{"compound": "Pt3Ga4", "space_group": "R-3m", "method": "ML-DFT (r2SCAN)", "predicted electronic band gap [eV]": 0.00}
{"compound": "glassy gallium-germanium-silicon (30 at.% Ga, 33 at.% Ge and 37 at.% Si)", "method": "ML-r2SCAN+D3", "remark": "a learned potential made the glass", "energy of formation [eV/atom]": -0.36}
{"compound": "interface between Al3Pd and a-HfO2", "method": "ML-DFT (r2SCAN)", "remark": "a learned potential made the glass", "unrelaxed W_ad [J/m2]": 1.99}
{"compound": "KNbO3–PbSnO3 heterointerface grown on Ba0.5Pb0.5TiO3(001)", "method": "an ML model of a dielectric-dependent hybrid + spin-orbit coupling", "remark": "this method failed a lab check", "valence-band offset (KNbO3 minus PbSnO3) [eV]": -0.44}
{"compound": "In28DyAs3O48", "space_group": "P-1, No. 2", "method": "ML-DFT (r2SCAN)", "shear elastic modulus [GPa]": 61}
{"compound": "ordered Mg0.125Cd0.875Te", "space_group": "F-43m, No. 216", "system": "Li_Mg", "method": "ML-hybrid DFT (HSE06)", "remark": "further charges may be stable", "acceptor level (0/−) above E_v [eV]": 0.07}
{"compound": "a-Si0.8Y0.2O1.38N0.35/Ge7Sn", "method": "ML-r2SCAN with hybrid band edges", "remark": "a learned potential made the glass; this method failed a lab check", "electron tunneling barrier [eV]": 3.82}
{"compound": "ordered La2HfZr0.5Ti1.5PdSe3", "space_group": "P4/mmm, No. 123", "method": "ML-DFT (r2SCAN)", "predicted electronic band gap [eV]": 0.00}
{"compound": "Al7Ag2La3", "space_group": "R-3m, No. 166", "method": "ML-DFT (r2SCAN)", "predicted electronic band gap [eV]": 0.00}
{"compound": "Sr3TeS2(123) slab", "space_group": "Immm, No. 71", "method": "ML-r2SCAN+rVV10", "VBM depth below vacuum [eV]": 4.48}
{"compound": "PdTe2–ML PbI2 interface", "method": "ML-r2SCAN+rVV10", "work per unit area to rigidly separate the interface [J/m2]": 0.20}
{"compound": "amorphous Ge51Sb18Se31", "method": "an ML model of a learned potential", "ρ [g/cc]": 5.00}
{"compound": "Pt(001)/SiO2(101) (α-cristobalite structure) interface", "method": "ML-r2SCAN+rVV10 with HSE06 band edges", "n-type barrier height [eV]": 4.62}
{"compound": "In(101)/PbO(001) (litharge structure) interface", "method": "ML-r2SCAN+rVV10 with HSE06 band edges", "n-type barrier height [eV]": 0.74}
{"compound": "Mo3VSn3SbO16", "space_group": "Cmm2, No. 35", "method": "ML-hybrid DFT (HSE06)", "predicted electronic band gap [eV]": 1.51}
{"compound": "glassy Sc15.7Si13.8La9.8O50.4N10.3", "method": "ML-DFT (r2SCAN)", "remark": "a learned potential made the glass", "predicted E_gap (incl. tail states) [eV]": 3.36}